Machine-learning estimates, not calculations

{"compound": "Sr(001)/α-cristobalite-type SiO2(101) interface", "method": "estimated r2SCAN+rVV10", "remark": "this method failed a lab check: a work of adhesion's change between two substrates", "separation work [J m⁻²]": 0.3}